Machine-learning estimates, not calculations

hexagonal Hf$_5$Si$_3$(10$\bar{1}$0) with a face-centered cubic Al(111) overlayer by ML-r²SCAN+rVV10 => work of separation (WoS) 3.44 J/m²
Pnma NiSi(111) on I41md NbP(101) by ML-r²SCAN+rVV10 => work of separation (WoS) 3.72 J/m²
trigonal La$_2$O$_2$Se(0001) with a monoclinic Ni$_3$Sn$_4$(001) overlayer by ML-r²SCAN+rVV10 (remark: this method failed a lab check: work of separation) => work of separation (WoS) 0.77 J/m²
tetragonal PbTiO$_3$(100) with a rhombohedral CdCl$_2$(0001) overlayer by ML-r²SCAN+rVV10 => work of separation (WoS) 0.31 J/m²
cubic NaBr(100) with an orthorhombic RuSb$_2$(110) overlayer by ML-r²SCAN+rVV10 => work of separation (WoS) 0.25 J/m²
Pm-3n V3Si(100) on Pm-3m NdCd(100) by ML-r²SCAN+rVV10 => work of separation (WoS) 3.02 J/m²
cubic TiN(100) with a NaCl-type PaAs(100) overlayer by ML-r²SCAN+rVV10 => work of separation (WoS) 1.5 J/m²
R32 Ni3S2(01-12) on Pnma ScAlO3(100) by ML-r²SCAN+rVV10 (remark: this method failed a lab check: work of separation) => work of separation (WoS) 0.96 J/m²
P4/mmm FePt(001) on Pnma MgB4(001) by ML-r²SCAN+rVV10 (remark: this method failed a lab check: work of separation) => work of separation (WoS) 4.73 J/m²
hexagonal Ti(0001) with a tetragonal Hf$_2$Si(211) overlayer by ML-r²SCAN+rVV10 => work of separation (WoS) 4.25 J/m²
Cmcm CaAg(001) on P6222 NbGe2(10-10) by ML-r²SCAN+rVV10 => work of separation (WoS) 1.85 J/m²
La(001)/SrO(001) interface by ML-r²SCAN+rVV10 (remark: this method failed a lab check: a work of adhesion's change between two substrates) => interfacial cleavage energy 0.95 J/m²
cubic La$_2$Hf$_2$O$_7$(110) with an inverse perovskite K$_3$AuO(110) overlayer by ML-r²SCAN+rVV10 => work of separation (WoS) 0.93 J/m²
I4/mmm MoSi2(101) on R-3m CuRhO2(01-12) by ML-r²SCAN+rVV10 (remark: this method failed a lab check: work of separation) => work of separation (WoS) 2.61 J/m²
tetragonal MnPd(110) with a B2 SmRh(110) overlayer by ML-r²SCAN+rVV10 => work of separation (WoS) 2.91 J/m²
hexagonal ZrB$_2$(0001) with a hexagonal Zn(0001) overlayer by ML-r²SCAN+rVV10 => work of separation (WoS) 3.19 J/m²